Compound & Symmetry & Method & ΔH$_f$ [eV/atom] \\
\hline
CaZnNi$_3$ & C2, no. 5 & ML-DFT-r2SCAN & -0.2 \\
BaRhGe & P4/nmm, no. 129 & ML-r²SCAN+rVV10 & -0.7 \\